Surrogate-model predictions

the TiSi2 (001) (Fddd)/YB6 (110) (Pm-3m) interface was studied in ML-predicted r2SCAN+rVV10, where its work of separation per unit area equals 2.98 J m-2.
Within ML-predicted r2SCAN+rVV10, Y(0001) on TiAl-ended Ti3AlC(001) (antiperovskite structure) (remark: this method has passed no lab check, and failed one on pairs that react) is found to have an interface separation energy of 2.49 J m-2.